1. ordered Mg0.25Zn0.25Cd0.25Hg0.25S in P21, No. 4: ML-HSE electronic dielectric constant 5.15
2. monolayer PbI2 on Ir(111): ML-r²SCAN+rVV10 with HSE06 band edges (remark: this method failed a lab check) n-SBH 0.38 eV
3. interface between Ag and a-SiO2: ML-r²SCAN (remark: a learned potential made the glass) unrelaxed interfacial separation energy per unit area 0.19 J/m^2
4. Ag12Ir11AsS24 in P-3m1, No. 164: ML-r²SCANh E_f -0.42 eV atom⁻¹
5. YSiO in Cmcm, No. 63: ML-r²SCAN shear modulus 54 GPa
6. Ca3Mg4ZnTe8 in R3m, No. 160: ML-r²SCAN+rVV10 average lattice thermal conductivity κL at 300 K without isotope scattering (Boltzmann transport equation, r2SCAN) 1.84 W/m-K
7. PbBiO2Cl in Cmcm: ML-r²SCAN electronic dielectric constant 5.17
8. In2ZrNb2S6 in R32, No. 155: ML-r²SCAN+rVV10 shear modulus 25.9 GPa
9. amorphous Al33Si30Zn21Sn16 oxide: ML-r²SCAN+rVV10 (remark: a learned potential made the glass) Young's modulus (Y) 102 GPa
10. BaCaZrO4 in Pnma, No. 62: ML-r²SCAN effective mass of electrons 0.75 m_e
11. Fe5Rh6Si in Immm, (103) surface: ML-RPBE DFT-RPBE adsorption energy E_ads of H -0.50 eV
12. CoAlCr4S8 in F-43m, Al on Cr's site: ML-r²SCAN with HSE06 band edges (remark: further charges may be stable) E(0/−) - E_VBM 1.53 eV
13. Au(001) on La-ended La2SiO5(010) (X1 oxyorthosilicate structure): ML-r²SCAN+rVV10 with HSE06 band edges n-SBH 3.25 eV
14. Au4CO4 in Cmc21, No. 36, C-on-O antisite (C(O)): ML-HSE (remark: further charges may be stable) E(0/−) - E_VBM 1.18 eV
15. Sr2Pd3MnGa4 in P-4m2, No. 115: ML-r²SCAN shear modulus 22.9 GPa
16. Sr3Al2O6 in I4/mmm, Sr migration by the interstitial mechanism, charge: 2, path: the easiest: ML-r²SCAN on a learned potential's paths migration energy barrier 0.96 eV